crystal & functional & remark & Young's modulus [GPa] \\
\hline
amorphous Sn$_{28}$As$_{38}$Se$_{34}$ & ML-r2SCAN+rVV10 & a learned potential made the glass & 28.4 \\